# Output of a DFT surrogate for known or invented materials (not simulated directly)

Within ML-HSE, Fe5LaB2 (space group Immm, No. 71) is found to have a predicted energy band gap of 0.00 eV.
LiBa2BrO6 (space group P3) was studied in an ML model of an optimally tuned hybrid with spin-orbit coupling, where its predicted energy band gap equals 5.08 eV.
Within ML-HSE, Si4Sn2Te7 (space group R-3m) is found to have a predicted energy band gap of 0.00 eV.
Within ML-GW (G0W0@HSE06), TiInO3 (space group R3m, No. 160) is found to have a predicted energy band gap of 3.16 eV.
NAuO4 (space group I41md, No. 109) was studied in ML-HSE, where its predicted energy band gap equals 3.02 eV.
Within ML-HSE06+D3, C7H3AsF8N4S3 (space group P-1, No. 2) is found to have a predicted energy band gap of 2.62 eV.
Within ML-GW (G0W0@r²SCAN), Bi2O2(C4O4) (space group C2/m) is found to have a predicted energy band gap of 4.22 eV.
C11H12F2O4 (space group C2, No. 5) was studied in ML-HSE, where its predicted energy band gap equals 5.07 eV.
Al4Ga2GeTe10 (space group Cm) was studied in ML-HSE06 with spin-orbit coupling, where its predicted energy band gap equals 0.99 eV.
Within ML-HSE, O12H14Br2ZnN2 (space group P21/c, No. 14) is found to have a predicted energy band gap of 5.75 eV.
KScO2 (space group R-3m) was studied in ML-HSE, where its predicted energy band gap equals 5.44 eV.
Al2Ir2Ge (space group P3m1, No. 156) was studied in ML-HSE, where its predicted energy band gap equals 0.00 eV.
Within ML-HSE, AgH2AsO4 (space group Pna21) is found to have a predicted energy band gap of 3.32 eV.
Within ML-HSE, InK3Sb6Se12 (space group P-3, No. 147) is found to have a predicted energy band gap of 1.52 eV.
ZrTeO5 (space group C2, No. 5) was studied in ML-HSE, where its predicted energy band gap equals 3.76 eV.
Within ML-HSE, KAgS3 (space group C2, No. 5) is found to have a predicted energy band gap of 1.99 eV.